Estimated by a model fitted to DFT

crystal  symmetry  system  functional  result
HfO2  -  Cd on interstitial sites with charge +2, monoclinic  estimated r2SCAN  activation energy for migration 2.49 eV
TiO2  -  +4 state of Mo atom at an interstitial site, rutile  ML-estimated r2SCAN  activation energy for migration 1.53 eV
ZrO2  -  Mn in interstitial configuration in charge state 0, monoclinic  ML-HSE06  migration energy 2.52 eV
C  -  S interstitial in charge state +2, diamond-cubic  ML-estimated r2SCAN  long-range migration barrier 2.65 eV
bulk hexagonal BN  -  Bi in interstitial configuration in charge state +3  ML-predicted r2SCAN  activation energy for migration 0.72 eV
zinc-blende GaP  -  P-site Se with an adjacent P vacancy carrying total charge -2  ML-estimated HSE06  activation energy for migration 3.06 eV
AlN  P63mc  bromine migration by the vacancy mechanism, wurtzite, on N's site, paired with a vacancy of N, charge +3  ML-HSE06  diffusion barrier 4.63 eV
WS2  P63/mmc  Pd_int, q = 0, bulk 2H  estimated HSE06  migration barrier 0.82 eV